Estimates, from a fitted model

For each compound: ML-estimated enthalpy of formation [eV/atom]; ML-estimated mean atomic volume [Å^3]
PaYbSe₄ (space group Fm3̄m, cubic) is -1.66 25
strontium plutonate is -3.45 15.5
Am₂S₃ (space group Ia3̄, cubic) is -2.18 23
Th₅Pt is -0.44 30
UNi is -0.20 17.6
U₂SnH₄O₁₀ is -2.22 12.6
PuNaCs₂Br₆ is -2.05 37
CuNp₂KB₆O₁₇ is -2.62 12.9